Values estimated by a neural network for known or invented materials.

SrCaSn(100) covered by KBr(110); ML-r2SCAN+rVV10; interface dipole Δ -0.8 eV